Machine-learning estimates, not calculations

## Sc2O3 [Ia-3], chlorine hopping via vacancies, bixbyite, on O's site, paired with a vacancy of O, charge +1
estimated r2SCAN results
migration enthalpy: 3.57 eV

## CdTe [F-43m], interstitial La atom in the +1 charge state, zinc-blende
ML-predicted r2SCAN results
diffusion barrier: 0.98 eV

## Ag [Fm-3m], I_Ag bound to a nearest-neighbour Ag vacancy, fcc
surrogate r2SCAN results
rate-limiting migration barrier: 0.65 eV

## ZrSiO4 [I41/amd], S migration by the vacancy mechanism, zircon-type, on O's site, paired with a vacancy of O, charge 0
ML-HSE06 results
rate-limiting migration barrier: 4.14 eV

## HfSiO4 [I41/amd], As_O bound to a nearest-neighbour O vacancy carrying total charge +1, zircon-type
surrogate r2SCAN results
diffusion barrier: 2.67 eV

## LaAlO3, interstitial I atom with charge +1, rhombohedral
ML-predicted HSE06 results
kinetic barrier to long-range diffusion: 1.44 eV

## zinc-blende BAs, Zr interstitial [+1]
surrogate r2SCAN results
hopping barrier for long-range diffusion: 2.99 eV

## YOF [R-3m], sulfur migration by the interstitial mechanism, rhombohedral, charge -2
ML-predicted HSE06 results
migration barrier: 1.76 eV

## zinc-blende ZnTe, +1 state of mobile interstitial Fe
ML-predicted r2SCAN results
kinetic barrier to long-range diffusion: 0.4 eV

## BN, Sr_B–V_B complex carrying total charge -4, zinc-blende
ML-predicted HSE06 results
migration energy: 3.61 eV

## 4H-SiC, Ba substituting Si and migrating via a Si vacancy in the +2 charge state
ML-predicted HSE06 results
hopping barrier for long-range diffusion: 5.28 eV

## MoS2 [P63/mmc], H(i) in the -1 charge state, bulk 2H
estimated r2SCAN results
migration barrier: 0.7 eV